ML estimates for materials that may not exist (not calculations)

crystal; symmetry; system; method; remark; result
(001) MgAg8Au2 surface; C2/m; -; ML-DFT (r2SCAN); -; workfunction 4.37 eV
CdTe (110) deposited on ZnSiTe3 (100) [C2/c]; -; -; ML-r²SCAN+rVV10; this method failed a lab check; work of interfacial separation 0.21 J/m2
interface of KTaO3 with BiAlxSc1−xO3 (x = 0.25) grown on SrTiO3(001); -; -; an ML model of a dielectric-dependent hybrid + SOC; this method failed a lab check; Ev(KTaO3) - Ev(BiAl0.25Sc0.75O3) -1.13 eV
In6WO12; R-3; In-site Sn (Sn_In); ML-hybrid DFT (HSE06); further charges may be stable; transition level ε(0/+) measured from the VBM 3.62 eV